Estimated by a model fitted to DFT

compound, method, remark, work of separation [J/m²]
Ce(001)/TiO2-terminated SrTiO₃(001), estimated r2SCAN+rVV10, this method failed a lab check: a work of adhesion's change between two substrates, 2.46
orthorhombic InPO₄(011)/kesterite-type Cu₂ZnSnS₄(100), estimated r2SCAN+rVV10, -, 1.21